Predictions of a model fitted to DFT for possibly hypothetical materials (not first-principles results).

With ML-r2SCAN+rVV10, we obtain for Ba3Zn2Si4 (C2/m) a plasma frequency of 2.3 eV.